A fitted model's guesses for materials that may not exist (not first-principles results).

When the LaCu2/ZnTe (001) contact is calculated with ML-r2SCAN with HSE06 band edges (remark: this method failed a lab check), the Schottky barrier to the conduction band is 0.63 eV.
We ran ML-DFT-r2SCAN on GdLaCr2O6 (space group Pmn21) and found that its shear modulus of elasticity is 98 GPa.